Estimates from a network trained on simulations for materials that may not exist

ML-r2SCAN+rVV10 run on amorphous W91Ti9 oxynitride with 35% N (remark: a learned potential made the glass) finished: ρ = 7.1 g/cm3
ML-r2SCAN+rVV10 run on amorphous Ga0.52In0.4Zn0.08O1.46 (remark: a learned potential made the glass) finished: ρ = 6.0 g/cm3
ML-r2SCAN+rVV10 run on amorphous Ta72Fe28 oxide (remark: a learned potential made the glass) finished: ρ = 7.2 g/cm3
ML-r2SCAN+rVV10 run on amorphous In0.81Sn0.12Ge0.07O1.595 (remark: a learned potential made the glass) finished: ρ = 6.7 g/cm3
ML-r2SCAN+rVV10 run on amorphous Si0.47Al0.24Ti0.16B0.13O1.815 (remark: a learned potential made the glass) finished: ρ = 2.5 g/cm3
ML-r2SCAN+rVV10 run on amorphous Zr0.33Ga0.14Se0.53 (remark: a learned potential made the glass) finished: ρ = 5.5 g/cm3
ML-r2SCAN+rVV10 run on amorphous Si0.59Te0.35B0.06O1.97 (remark: a learned potential made the glass) finished: ρ = 3.6 g/cm3
ML-r2SCAN run on amorphous Ta0.4Co0.33Al0.07B0.2 (remark: a learned potential made the glass) finished: ρ = 12.4 g/cm3
ML-r2SCAN+rVV10 run on amorphous AlSiZrOxNy (Al:Si:Zr = 50:45:5, O:N = 63:37) (remark: a learned potential made the glass) finished: ρ = 3.1 g/cm3
ML-r2SCAN+rVV10 run on amorphous Al0.39La0.35Si0.26O1.63 (remark: a learned potential made the glass) finished: ρ = 4.3 g/cm3
ML-r2SCAN+rVV10 run on amorphous SiBHfOxNy (Si:B:Hf = 66:28:6, O:N = 36:64) (remark: a learned potential made the glass) finished: ρ = 3.1 g/cm3
ML-r2SCAN+rVV10 run on amorphous Zr0.89Y0.11O1.945 (remark: a learned potential made the glass) finished: ρ = 5.5 g/cm3
ML-r2SCAN+rVV10 run on amorphous In52Al48 oxide (remark: a learned potential made the glass) finished: ρ = 5.3 g/cm3
ML-r2SCAN+rVV10 run on amorphous Si0.35Y0.34B0.31O1.675 (remark: a learned potential made the glass) finished: ρ = 3.4 g/cm3
ML-r2SCAN+rVV10 run on amorphous SiYOxNy (Si:Y = 70:30, O:N = 80:20) (remark: a learned potential made the glass) finished: ρ = 3.4 g/cm3
ML-r2SCAN run on amorphous Mo63Zn37 (remark: a learned potential made the glass) finished: ρ = 9.3 g/cm3
ML-r2SCAN+rVV10 run on amorphous Zn0.58Sn0.27W0.15O1.57 (remark: a learned potential made the glass) finished: ρ = 6.3 g/cm3
ML-r2SCAN run on amorphous Ti0.46Ta0.16B0.38 (remark: a learned potential made the glass) finished: ρ = 7.1 g/cm3
ML-r2SCAN+rVV10 run on amorphous Nb0.72Ti0.15Si0.13O2.36 (remark: a learned potential made the glass) finished: ρ = 3.9 g/cm3
ML-r2SCAN+rVV10 run on amorphous Ge0.11Sb0.25P0.11Se0.53 (remark: a learned potential made the glass) finished: ρ = 4.7 g/cm3
ML-r2SCAN+rVV10 run on amorphous In0.75Hf0.25O1.625 (remark: a learned potential made the glass) finished: ρ = 7.6 g/cm3
ML-r2SCAN+rVV10 run on amorphous Y0.57Ta0.43O1.93 (remark: a learned potential made the glass) finished: ρ = 6.7 g/cm3
ML-r2SCAN+rVV10 run on amorphous As19La7Si8Te66 (remark: a learned potential made the glass) finished: ρ = 5.3 g/cm3
ML-r2SCAN run on amorphous Co0.49Ni0.22Fe0.05Si0.24 (remark: a learned potential made the glass) finished: ρ = 7.8 g/cm3
ML-r2SCAN+rVV10 run on amorphous Zr0.39Mg0.25La0.23Hf0.13O1.635 (remark: a learned potential made the glass) finished: ρ = 5.8 g/cm3
ML-r2SCAN+rVV10 run on Ti54Co29Te17 glass (remark: a learned potential made the glass) finished: ρ = 6.2 g/cm3
ML-r2SCAN+rVV10 run on amorphous Ge0.15Sb0.24Se0.61 (remark: a learned potential made the glass) finished: ρ = 4.8 g/cm3
ML-r2SCAN run on amorphous Mo0.53Al0.27B0.2 (remark: a learned potential made the glass) finished: ρ = 7.3 g/cm3
ML-r2SCAN+rVV10 run on amorphous In0.04As0.09P0.07Se0.8 (remark: a learned potential made the glass) finished: ρ = 4.3 g/cm3
ML-r2SCAN+rVV10 run on amorphous Ga87Ge13 oxide (remark: a learned potential made the glass) finished: ρ = 5.1 g/cm3
ML-r2SCAN+rVV10 run on amorphous Y0.59Hf0.21Zr0.16Si0.04O1.705 (remark: a learned potential made the glass) finished: ρ = 6.1 g/cm3
ML-r2SCAN+rVV10 run on amorphous Ga0.54In0.36Zn0.1O1.45 (remark: a learned potential made the glass) finished: ρ = 5.9 g/cm3